Approximate values from a learned model for possibly hypothetical materials

ML-r2SCAN+rVV10 with HSE06 band edges run on YZn(110) (Pm-3m)/CuInTe2(001) (I-42d) (remark: this method failed a lab check) finished: electron barrier = 0.5 eV
ML-r2SCAN run on TaRhSi [Pnma] finished: bulk modulus = 258 GPa
ML-r2SCAN+rVV10 with HSE06 band edges run on TiO2-terminated SrTiO3(001) covered by Pb(001) finished: electron barrier = 0.3 eV
ML-PBEsol+SOC run on AlW [P-6m2] finished: resistivity at 300 K = 19 μΩ cm